Estimates for ideal, clean interfaces

With surrogate r2SCAN+rVV10, we obtain for hexagonal Co(101̄0)/trigonal Ag₂F(101̄0) a W_sep of 1.87 J/m².
Calculations on Fm-3m GeTe(100) on I-42d CdSiAs2(101) with surrogate r2SCAN+rVV10 yield a W_sep of 0.38 J/m².
Calculations on rhombohedral Ni₃C(101̄4)/orthorhombic TlI(010) with surrogate r2SCAN+rVV10 (remark: this method failed a lab check: work of separation) yield a W_sep of 1.42 J/m².
Calculations on trigonal PtSe₂(0001)/cubic BeSe(111)A with surrogate r2SCAN+rVV10 (remark: this method failed a lab check: work of separation) yield a W_sep of 0.49 J/m².
With surrogate r2SCAN+rVV10, we obtain for Os(0001) in contact with spinel-structured ZnAl₂O₄(001) (remark: this method failed a lab check: a work of adhesion's change between two substrates) a W_sep of 1.08 J/m².
With surrogate r2SCAN+rVV10, we obtain for I4/mmm Y2BiO2(101) on Fm-3m Co2FeAl(110) a W_sep of 1.63 J/m².
Calculations on Pm-3m ScRh3(100) on P63/mmc La(0001) with surrogate r2SCAN+rVV10 yield a W_sep of 4.25 J/m².
With surrogate r2SCAN+rVV10, we obtain for trigonal HfS₂(0001)/orthorhombic RuGa₂(001) a W_sep of 0.76 J/m².
Calculations on hexagonal Ho(0001)/C49 ZrSi₂(001) with surrogate r2SCAN+rVV10 yield a W_sep of 3 J/m².
Calculations on bcc Cs(110)/hexagonal NbAu₂(112̄0) with surrogate r2SCAN+rVV10 yield a W_sep of 1.21 J/m².
With surrogate r2SCAN+rVV10, we obtain for hexagonal NbN(101̄0)/orthorhombic PtGe₂(010) a W_sep of 1.8 J/m².
With surrogate r2SCAN+rVV10, we obtain for γ′-Cu₃Al(021)/fcc Cu(111) a W_sep of 3.38 J/m².
Calculations on tetragonal PdHg(110)/hexagonal LaGa₂(0001) with surrogate r2SCAN+rVV10 yield a W_sep of 2.38 J/m².
Calculations on fcc Pd(111)/tetragonal SnO(001) with surrogate r2SCAN+rVV10 (remark: this method failed a lab check: work of separation) yield a W_sep of 2.3 J/m².
Calculations on tetragonal Cu₂CdSnS₄(001)/hexagonal InGaO₃(0001) with surrogate r2SCAN+rVV10 yield a W_sep of 0.39 J/m².
Calculations on Fm-3m Rb2S(110) on P-4m2 Si3Ge(112) [diamond structure (110)] with surrogate r2SCAN+rVV10 yield a W_sep of 0.97 J/m².